# Properties predicted by machine learning for possibly hypothetical materials (not calculations)

Within ML-r²SCAN+U, Sr5Co3F19 (No. 8) is found to have an enthalpy of formation of -3.3 eV per atom. Within ML-r²SCAN+rVV10, In2SnS4 (No. 85) is found to have an enthalpy of formation of -0.6 eV per atom. Within ML-r²SCAN-L, Gd2Hf8BN9 (No. 99) is found to have an enthalpy of formation of -1.8 eV per atom. Na2CrZr2S6 (No. 12) was studied in ML-r²SCAN+D4, where its enthalpy of formation equals -1.6 eV per atom.